# Output of a DFT surrogate for possibly hypothetical materials (not calculations)

| compound | space group | case | functional | remark | result |
|---|---|---|---|---|---|
| Ca5Ga2Ge2N8 | #60 | - | ML-DFT-r2SCAN | - | estimated E_gap 2.71 eV |
| bilayer TcCl3 | - | - | ML-r2SCAN+rVV10 | this method failed a lab check | separation energy per unit area 0.226 J m⁻² |
| LiGaGeSiN4 | #82 | - | ML-r2SCAN and r2SCAN+rVV10 | - | ε(0) 9.0 |
| β-Al0.5In0.25Ga1.25O3/β-Al0.75Ga1.25O3 on β-Al1.25Ga0.75O3(−201) | - | - | an ML model of a dielectric-dependent hybrid + spin-orbit coupling | this method failed a lab check | barrier height for holes going from β-Al0.5In0.25Ga1.25O3 to β-Al0.75Ga1.25O3 0.34 eV |
| YGa2 on AlP(001) | - | - | ML-DFT-r2SCAN | - | interfacial energy 0.38 J m⁻² |
| InxAl1−xAs (x = 0.1875)/CdxMg1−xS (x = 0.3125) interface on a (110) Si substrate | - | - | ML-HSE06 + spin-orbit coupling | this method failed a lab check | barrier height for holes going from In0.1875Al0.8125As to Cd0.3125Mg0.6875S 1.98 eV |
| Sc2InCu3 | #71 | (110) facet | ML-DFT-r2SCAN | - | surface energy γ 1.40 J m⁻² |
| RuP3 | #62 | - | ML-DFT-r2SCAN | - | electron effective mass 0.94 mₑ |
| CsRbCu2Se2 | #11 | (10-1) facet | ML-r2SCAN+rVV10 | - | surface energy γ 0.26 J m⁻² |
| Cd3Se2S | Cc | In on Cd's site, in the growth that favours it most | ML-r2SCAN+rVV10 with HSE06 band edges | further charges may be stable | defect formation energy at mid-gap -0.49 eV |
| Y2ZnTe | #63 | - | ML-r2SCAN+rVV10 | - | intraband plasma frequency 2.79 eV |
| NiSi2(111)–1L MoS2 interface | - | - | ML-r2SCAN+rVV10 | - | unrelaxed work of separation W_sep 0.37 J m⁻² |